{"formula": "Pm-3m CsAu(110) on F-43m SiC(100)", "xc": "ML-r2SCAN+rVV10 with HSE06 band edges", "conduction offset (film less substrate) [eV]": -0.65}